Machine-learning estimates, not calculations

P6/mmm TaB2(0001) on I-42d CuInS2(101); estimated r2SCAN+rVV10 (remark: this method failed a lab check: work of separation); W<sub>sep</sub>: 3.19 J/m²
tetragonal Y<sub>2</sub>BiO<sub>2</sub> (001) on top of cubic Cr (100); estimated r2SCAN+rVV10; W<sub>sep</sub>: 2.06 J/m²
tetragonal SnO<sub>2</sub> (100) on top of orthorhombic Cu<sub>2</sub>HgSiSe<sub>4</sub> (110); estimated r2SCAN+rVV10; W<sub>sep</sub>: 0.3 J/m²
Si<sub>2</sub>N<sub>2</sub>O (110) (sinoite structure)–Pb (001) interface; estimated r2SCAN+rVV10 (remark: this method failed its lab check); W<sub>sep</sub>: 0.82 J/m²
cubic NdPt<sub>2</sub> (100) on top of orthorhombic Cr<sub>3</sub>C<sub>2</sub> (001); estimated r2SCAN+rVV10; W<sub>sep</sub>: 3.93 J/m²
monoclinic Ba<sub>3</sub>As<sub>14</sub> (010) on top of monoclinic LaNbO<sub>4</sub> (110); estimated r2SCAN+rVV10; W<sub>sep</sub>: 0.43 J/m²
cubic HoTl (110) on top of rhombohedral RbLuO<sub>2</sub> (10-14); estimated r2SCAN+rVV10 (remark: this method failed a lab check: work of separation); W<sub>sep</sub>: 1.04 J/m²
Pm-3m ZrRu(110) on Fm-3m HfC(100); estimated r2SCAN+rVV10; W<sub>sep</sub>: 2.96 J/m²
orthorhombic CuSe<sub>2</sub> (101) on top of cubic InAs (110); estimated r2SCAN+rVV10 (remark: this method failed a lab check: work of separation); W<sub>sep</sub>: 0.67 J/m²
P-43m Cu3TaSe4(110) on F-43m InSb(110); estimated r2SCAN+rVV10; W<sub>sep</sub>: 0.55 J/m²
Fm-3m KBr(100) on P-3m1 SrMg2Sb2(10-11); estimated r2SCAN+rVV10; W<sub>sep</sub>: 0.41 J/m²
P-3m1 TiTe2(0001) on P63/mmc TlInS2(0001); estimated r2SCAN+rVV10 (remark: this method failed a lab check: work of separation); W<sub>sep</sub>: 0.28 J/m²
P-4m2 InGaP2(100) [zincblende (110)] on I-42d CuInS2(101); estimated r2SCAN+rVV10; W<sub>sep</sub>: 0.84 J/m²
Ni<sub>2</sub>Si (100) (Co2Si structure)–Ni (001) interface; estimated r2SCAN+rVV10 (remark: this method has passed no lab check, and failed one on pairs that react); W<sub>sep</sub>: 4.35 J/m²
rhombohedral Ba<sub>2</sub>BiSbO<sub>6</sub> (0001) on top of 6H SiC (0001)B; estimated r2SCAN+rVV10; W<sub>sep</sub>: 2.7 J/m²
cubic Y<sub>2</sub>C<sub>3</sub> (110) on top of orthorhombic Sr<sub>3</sub>SiO (001); estimated r2SCAN+rVV10 (remark: this method failed a lab check: work of separation); W<sub>sep</sub>: 1.97 J/m²